## HgTlBrF2 in P21/m, no. 11
ML-r2SCAN+rVV10 results
energy separation to the next conduction band: 0.79 eV

## CaSiF6 in Fm-3m
ML-DFT-r2SCAN results
energy separation to the next conduction band: 2.26 eV